We used a machine-learned model to estimate what the named method would give for every value below; these are not calculations or measurements. Some random noise has been added.

Our surrogate DFT (r2SCAN) estimate of the interfacial segregation energy (energy at the preferred interface site, taking the semiconductor interior as zero) for N on the Si sublattice where NiGe (MnP type) meets Si(100) (remark: an idealized interface) is -2.6 eV.
The surrogate DFT (r2SCAN) data give the energy of segregation (dopant at the optimal interface site minus dopant in the semiconductor) for an interface between LaGa2 (relaxed from COD 8101139) and Ge(100) containing a substitutional C atom (remark: an idealized interface) as -0.4 eV.
For the segregation energy for the Zn_Si substitutional defect placed at the NbGe2-on-Si(100) interface (remark: an idealized interface), the surrogate DFT (r2SCAN) value is -1.80 eV.
The surrogate DFT (r2SCAN) prediction for the bulk-to-interface transfer energy (dopant energy at the best interface site minus that in the semiconductor) of the Sn-on-Ge substitution at the boundary between Ge(111) and a film of Zr (hcp) (remark: an idealized interface) is about -0.4 eV.
In the surrogate DFT (r2SCAN) description of a substitutional B atom at the interface of Ru2Si (Co2Si type) on Ge(110) (remark: an idealized interface), the solute segregation energy (energy with the dopant at its preferred interface site less that with it in the semiconductor) is -0.7 eV.
